Approximate values from a learned model for materials that may not exist (not first-principles results)

Task: estimate the ML-r2SCAN result for Sr3Ni3Ga8 (Immm).
Answer: interband part of Im ε(ω) at a photon energy of 2 eV 19

Task: estimate the ML-r2SCAN result for cubic CoNiMnSi (F-43m, cubic).
Answer: highest phonon frequency ω_max 352 cm^-1

Q: What does ML-r2SCAN give for cubic P₆Pb₁₀ClO₂₄F (I23, cubic)?
A: The ΔE_f with SOC is -1.9 eV per atom.

Q: What does ML-r2SCAN give for Mg2AlCr3S8 (R-3m) (at 300 K)?
A: The 50% quantile of the κ_L-weighted phonon frequency distribution is 66 cm^-1.